## orthorhombic TaSbPCl13 (Cmc21)
ML-r2SCAN+rVV10 results
formation energy: -1.23 eV atom⁻¹

## film of TiSb2(101) on trigonal Pr2O3(0001)
ML-r2SCAN+rVV10 with HSE06 band edges results
remark: this method failed a lab check; 4f levels left out
electron Schottky barrier: 1.57 eV

## monoclinic PtCrF3 (P21/m)
ML-r2SCAN meta-GGA results
remark: without LO-TO splitting
ω_max(Γ): 547 1/cm

## monoclinic Fe2RhO6B (Pm)
ML-r2SCAN+U+rVV10 results
remark: without LO-TO splitting
ω_max(Γ): 1295 1/cm

## Li2Cu5Zn5 (C2/m), (001) surface
ML-r2SCAN meta-GGA results
energy of fluorine adsorption with the regularized-restored SCAN (r²SCAN) functional: -1.60 eV

## PdSn3 on Si(111), with segregated P
ML-r2SCAN meta-GGA results
γ_int: 0.44 J m-2

## monoclinic Ba2Ge3S8 (C2/m), (31-1) facet
ML-r2SCAN meta-GGA results
ionisation energy: 5.71 eV

## monoclinic BaSeO4 (P21/c), (010) facet
ML-r2SCAN meta-GGA results
surface formation energy: 0.37 J m-2

## SrZn7O8 (P3m1), N on O's site
ML-r2SCAN with HSE06 band edges results
remark: further charges may be stable
(-1/0) CTL above the VBM: 1.51 eV

## Fm-3m Li2S(111) on F-43m InP(111)B, fit 3
ML-r2SCAN+rVV10 results
remark: this method failed a lab check
work of separation per unit area: 0.78 J m-2

## monoclinic Rb3SbF6 (P21/c), (10-2) facet, from the bulk band edges
ML-HSE06 hybrid DFT results
ionisation energy: 5.65 eV

## trigonal Zn2RbCsP2 (P-3m1)
ML-r2SCAN+rVV10 results
effective hole mass: 0.45 m_e

## orthorhombic Ta7SGe16 (P222), (011) facet
ML-r2SCAN meta-GGA results
surface formation energy: 1.20 J m-2

## ZrNbBiOx glass (Zr:Nb:Bi = 62:24:14)
ML-r2SCAN+rVV10 results
remark: a learned potential made the glass
mass density (ρ): 5.78 g/cc

## triclinic CaSr2SbP (P1)
ML-r2SCAN+rVV10 results
predicted band gap: 1.42 eV

## Ge-La-Si-O-N glass (cation ratio Ge:La:Si = 52:30:18, N/(N+O) = 0.32)
ML-r2SCAN with HSE06's shift results
remark: a learned potential made the glass; this method failed a lab check
predicted Tauc gap: 4.01 eV